Properties predicted by machine learning for possibly hypothetical materials (not first-principles results).

[ML-r2SCAN+rVV10] Ho2Mg6Hg3S12 (holmium magnesium mercury sulfide) [P2221, #17]: mean linear thermal expansion at 300 K = 6.1 ppm/K
[ML-HSE06 + spin-orbit coupling] In0.5Al0.4375Ga0.0625As/In0.125Al0.5Ga0.375Sb on Zn0.625Cd0.375Se(001) (remark: this method failed a lab check): electron barrier from the first layer into the second = 0.37 eV
[ML-r2SCAN with hybrid band edges] amorphous Hf2Y2O7 on InAlAs2 (remark: a learned potential made the glass; this method failed a lab check): electron barrier = 1.87 eV
[an ML model of a dielectric-dependent hybrid + spin-orbit coupling] SrZrO3/NaSbO3 on K0.5Na0.5NbO3(001) (remark: this method failed a lab check): hole barrier from the first layer into the second = 0.28 eV
[ML-HSE] BaSr4Te5 (barium strontium telluride) [C2/m, #12]: predicted band gap = 2.39 eV
[ML-HSE] Pr4Y2InAs5N2 [C2/c, #15]: electronic permittivity = 11.7
[ML-r2SCAN+rVV10] Na(110) on NbC(110) (rock salt structure) (remark: this method failed a lab check): work of separation = 1.69 J/m²
[ML-r2SCAN on a learned potential's paths] Cd2ZrO4 (cadmium zirconium oxide) [Pbam, #55], O vacancy diffusion, ion charge: -2, path: the easiest: migration barrier = 0.74 eV